Approximate values from a learned model for materials that may not exist (not calculations).

crystal & symmetry & system & theory & result \\
\hline
SmLiO₂ & R3̄m, no. 166 & at 300 K & ML-DFT (r2SCAN) & ω at 90% κph accumulation 236 cm-1 \\
Tc(0001) [P6₃/mmc] grown on LaBr₃(101̄0) [P6₃/m] & - & - & ML-r²SCAN+rVV10 & shortest distance across the interface 2.60 angstrom \\
RuNiHf₄ & I422, no. 97 & - & ML-DFT (r2SCAN) & interband contribution to ε2 at 3 eV 16.0 \\
GaAg₆Mn₂ & Fmmm, no. 69 & - & ML-DFT (r2SCAN) & elastic constant C11 135 GPa \\
AlInHgTe₂Se₂ & P1, no. 1 & - & ML-r²SCAN+rVV10 and r²SCAN & longitudinal d_max 6.9 pC/N \\
Pb₃CrSe₆ & R3, no. 146 & - & ML-r²SCAN+rVV10 & spin polarization at the Fermi level 56 % \\
Rh₃LaGe₂ & Imma, no. 74 & - & ML-DFT (r2SCAN) & net spin moment 0.000 μ_B/atom \\
GaPd₃Sr₂Si₄ & P4̄m2, no. 115 & - & ML-DFT (r2SCAN) & interband contribution to ε2 at 2 eV 12.1 \\
SnCu₄Te₄ & P3̄m1, no. 164 & - & ML-r²SCAN+rVV10 & cohesive energy including spin-orbit coupling 3.21 eV/atom \\
Rh2RuZn & Fm-3m & - & ML-DFT (r2SCAN) & root-mean-square Fermi velocity 3.97 ×10⁵ m/s \\
NiMgLa₂O₆ & C2/m, no. 12 & - & ML-r²SCAN+U & Debye temperature θD 467 K \\
AgCr4Tc(CO)20(C2HNF2)3(CN)F2 & P1 & - & ML-r²SCAN+rVV10 & saturation magnetization 0.029 T \\